Estimated by a model fitted to DFT

- tetragonal ZnGeAs2(110)/cubic RbCl(110) interface: estimated r²SCAN+rVV10 work of separation 0.28 J/m²
- Pm-3m Ni3Si(110) on Pm-3n V3Sn(100): estimated r²SCAN+rVV10 work of separation 4.76 J/m²
- cubic TiIr3(100)/cubic CsPbF3(100) interface: estimated r²SCAN+rVV10 (remark: this method failed a lab check: work of separation) work of separation 1.27 J/m²
- Pbcn Mo2C(101) on Imma BaAg2(011): estimated r²SCAN+rVV10 work of separation 2 J/m²
- tetragonal CrO2(110)/orthorhombic CuSbS2(001) interface: estimated r²SCAN+rVV10 (remark: this method failed a lab check: work of separation) work of separation 1.03 J/m²
- tetragonal RuO2(101)/cubic SrPd2(100) interface: estimated r²SCAN+rVV10 work of separation 1.95 J/m²
- Pt(001) on top of Ga-terminated 211 MAX-structured Ti2GaC(0001): estimated r²SCAN+rVV10 (remark: this method has passed no lab check, and failed one on pairs that react) work of separation 4.88 J/m²
- rhombohedral Ti8C5(01-15)/orthorhombic NbB(010) interface: estimated r²SCAN+rVV10 work of separation 4.64 J/m²
- orthorhombic CrB4(100)/cubic ErSb(100) interface: estimated r²SCAN+rVV10 work of separation 2.62 J/m²
- Fd-3m LaPt2(110) on Pm-3m TlCl(110): estimated r²SCAN+rVV10 (remark: this method failed a lab check: work of separation) work of separation 1.38 J/m²
- Pnnm PtO2(110) on F-43m GaP(110): estimated r²SCAN+rVV10 work of separation 2.27 J/m²
- trigonal Ac2O3(01-11)/tetragonal Rb2HgO2(101) interface: estimated r²SCAN+rVV10 work of separation 0.89 J/m²